* amorphous Ge47As9Sn44: ML-r2SCAN+rVV10 (remark: a learned potential made the glass) density 5.91 g cm⁻³
* monoclinic C10H12N4O5S (P21, monoclinic): ML-r2SCAN+rVV10 mh 9.7 m₀
* Th2CoP3 (Pmmm), (011) surface: ML-RPBE Ead of N using RPBE -0.66 eV
* triclinic Zn3K2SiAs4 (P-1, triclinic): ML-r2SCAN+rVV10 isotopically pure average lattice thermal conductivity at 300 K (r2SCAN, BTE) 1.37 W/m·K
* HoCrSeO6 (P-31c): ML-r2SCAN+U bulk modulus B 178 GPa
* Sc4Sn2C (P-3m1): ML-r2SCAN bulk modulus B 81 GPa
* chalcopyrite SnMgP2, Mg interstitial migration, ion charge: 2, path: the easiest: ML-r2SCAN on a learned potential's paths activation energy for migration 0.80 eV
* monoclinic CuRbSiSe3 (Cc, monoclinic), Al_Si, in the growth that favours it most: ML-r2SCAN with HSE06 band edges (remark: further charges may be stable) E_form (EF at midgap) -0.01 eV
* amorphous Zn–Si–W–Ga–O (12.7 at.% Zn, 10.2 at.% Si, 6.9 at.% W, 6.5 at.% Ga and 63.6 at.% O): ML-r2SCAN with HSE06's shift (remark: a learned potential made the glass; this method failed a lab check) predicted Tauc optical gap 4.41 eV
* HfSnS4 (P21/c): ML-r2SCAN εs 27.1
* cubic Sc2BeS4 (Fd-3m, cubic): ML-r2SCAN bulk modulus B 88 GPa
* amorphous GeSbTe (atomic ratio Ge:Sb:Te = 28:12:60): ML-r2SCAN+rVV10 (remark: a learned potential made the glass) density 5.62 g cm⁻³
* trigonal FeCrSiB2 (P-3, trigonal): ML-r2SCAN formation energy from the elements -0.21 eV/atom
* trigonal MoSeS (P-3m1, trigonal), Co_Mo, in the growth that favours it most: ML-r2SCAN+rVV10 with HSE06 band edges (remark: further charges may be stable) E_form (EF at midgap) 2.49 eV
* I4/mmm Ba2PbO4(110) on I-42d CuInS2(101): ML-r2SCAN+rVV10 with HSE06 band edges valence band step from the substrate to the film -1.52 eV
* amorphous FeTaZrB (atomic ratio Fe:Ta:Zr:B = 66:11:5:18): ML-r2SCAN (remark: a learned potential made the glass) density 8.88 g cm⁻³
* Pnnm CaBr2(110) on P4/nmm PbBrF(001): ML-r2SCAN+rVV10 with HSE06 band edges valence band step from the substrate to the film -0.07 eV
* cubic TlCdPd2 (Fm-3m, cubic): ML-r2SCAN, quasi-harmonic to first order r2SCAN-calculated average linear thermal expansivity at T = 300 K 22.1 ppm/°C
* triclinic Bi3K3Se6S (P-1, triclinic): ML-HSE06 predicted Eg 1.61 eV
* a-Si0.8P0.2O2.1/Ge: ML-r2SCAN with hybrid band edges (remark: a learned potential made the glass; this method failed a lab check) conduction band offset (CBO, barrier for electrons) 4.39 eV
* a-In0.6Y0.4O0.91N0.39/GaN: ML-r2SCAN with hybrid band edges (remark: a learned potential made the glass; this method failed a lab check) conduction band offset (CBO, barrier for electrons) -0.99 eV
* ML SnSe2 supported on Cr(110): ML-r2SCAN+rVV10 work per unit area to rigidly separate the interface 6.41 J/m^2
* Cu(001) on NaTaO3(001) (orthorhombic perovskite structure): ML-r2SCAN+rVV10 with HSE06 band edges n-type Schottky barrier 0.19 eV
* film of PdSe(001) (P42/mbc) on Cu2ZnGeS4(001) (I-42m): ML-r2SCAN+rVV10 with HSE06 band edges valence band step from the substrate to the film 0.12 eV
* InSe (R3m), Cl on Se's site: ML-r2SCAN+rVV10 with HSE06 band edges (remark: further charges may be stable) acceptor ionization energy (0/-1) 1.13 eV
* Ti5BaBi3 (P63/mcm): ML-r2SCAN bare plasma frequency ωpl 1.87 eV
* tetragonal MgOF (P4/mmm, tetragonal): ML-LDA G-modulus 66 GPa
* Sc/CdTe(110) Schottky contact: ML-r2SCAN energy per unit interface area -1.24 J/m^2
* Pd2Ga/CdTe(001) Schottky contact: ML-r2SCAN energy per unit interface area 0.82 J/m^2
* Hf4CuSi4/ZnS(001) Schottky contact: ML-r2SCAN energy per unit interface area 0.19 J/m^2
* monolayer phosphorene on RhTe2: ML-r2SCAN+rVV10 work per unit area to rigidly separate the interface 0.34 J/m^2
* rhombohedral Rb3CsSeS (R-3m, rhombohedral): ML-HSE06 predicted Eg 2.74 eV